Estimates for ideal, clean interfaces

[estimated r²SCAN+rVV10] Ta(110)/ZnAl2O4(001) (spinel structure) interface (remark: this method failed a lab check: a work of adhesion's change between two substrates): work of separation (WoS) = 1.74 J m-2
[estimated r²SCAN+rVV10] Y2C(10-14)/LaPd3(100) interface: work of interfacial separation = 3.07 J m-2
[estimated r²SCAN+rVV10] I4/mcm Fe2B(211) on Fm-3m Pt(111): work of interfacial separation = 4.73 J m-2
[estimated r²SCAN+rVV10] MgAu(100)/Co2Si(100) interface: work of interfacial separation = 3.26 J m-2
[estimated r²SCAN+rVV10] IrSi(010)/Co2Al9(101) interface: work of interfacial separation = 3.7 J m-2
[estimated r²SCAN+rVV10] Fm-3m Pd(110) on I-42d CuPN2(100) (remark: this method failed a lab check: work of separation): work of interfacial separation = 3.2 J m-2
[estimated r²SCAN+rVV10] RhSi(111)/TiO2(110) [P42/mnm] interface (remark: this method failed a lab check: work of separation): work of interfacial separation = 1.05 J m-2
[estimated r²SCAN+rVV10] AgBr(100)/ZnSe(110) interface: work of interfacial separation = 0.38 J m-2
[estimated r²SCAN+rVV10] TiSi2(010) [Cmcm]/BaSiF6(10-10) interface (remark: this method failed a lab check: work of separation): work of interfacial separation = 0.54 J m-2
[estimated r²SCAN+rVV10] Cmcm V2B3(010) on Pm-3n Nb3Au(111): work of interfacial separation = 4.81 J m-2
[estimated r²SCAN+rVV10] Fm-3m ScAs(100) on Cmc21 Bi2SiO5(100) (remark: this method failed a lab check: work of separation): work of interfacial separation = 1.73 J m-2
[estimated r²SCAN+rVV10] ScPt3(111)/NiS(02-21) interface: work of interfacial separation = 2.31 J m-2
[estimated r²SCAN+rVV10] BaAg5(11-21)/NiB(110) interface: work of interfacial separation = 2.17 J m-2
[estimated r²SCAN+rVV10] tetragonal HfO2(001)/SnF4(001) interface: work of interfacial separation = 0.39 J m-2
[estimated r²SCAN+rVV10] Nb3Sn(110)/Pd3B(001) interface: work of interfacial separation = 4.41 J m-2
[estimated r²SCAN+rVV10] IrAs3(110)/Ba2CaWO6(112) interface: work of interfacial separation = 1.18 J m-2